Properties predicted by machine learning for materials that may not exist (not first-principles results)

ML-r2SCAN predicts that a neutral Sc vacancy in ScAu4Sn [F-43m] (Sc-rich) has a formation enthalpy of 1.81 eV.

ML-r2SCAN predicts that a neutral O vacancy in Ca2ZnCdO5 [I-4m2] (O-rich) has a formation enthalpy of -0.08 eV.

ML-r2SCAN predicts that the neutral O vacancy in Al2BaO4 [P63, hexagonal] (O-rich) has a formation enthalpy of 6.40 eV.

ML-r2SCAN+rVV10 predicts that the neutral La vacancy in IrLa2Si3 [P6/mmm, hexagonal] (La-rich) has a formation enthalpy of 5.18 eV.

ML-r2SCAN+U predicts that the neutral Ba vacancy in MgBa3Si2O8 [P-3m1, trigonal] (Ba-rich) has a formation enthalpy of 9.73 eV.

ML-r2SCAN+U gives the neutral Ti vacancy in Sn3Ti2 [Pnma, orthorhombic] (Ti-rich) a formation enthalpy of 1.61 eV.

ML-r2SCAN predicts that the neutral Ag vacancy in AgSrSeF [P4/nmm, tetragonal] (Ag-rich) has a formation enthalpy of 0.78 eV.

ML-r2SCAN gives a neutral N vacancy in Ca2BeN2 [I4/mmm] (N-rich) a formation enthalpy of 3.41 eV.

ML-r2SCAN predicts that a neutral Te vacancy in SrPdTeO6 [P312] (Te-rich) has a formation enthalpy of 9.16 eV.

ML-r2SCAN gives the neutral N vacancy in Nb3Li3Hf26N32 [R3m, rhombohedral] (N-rich) a formation enthalpy of 1.18 eV.

ML-r2SCAN predicts that a neutral Ba vacancy in Ba4La2Ca6O13 [P-1] (Ba-rich) has a formation enthalpy of 7.01 eV.

ML-r2SCAN predicts that the neutral Se vacancy in Sb12BiBe3Ga5Se27 [P3, trigonal] (Se-rich) has a formation enthalpy of 1.61 eV.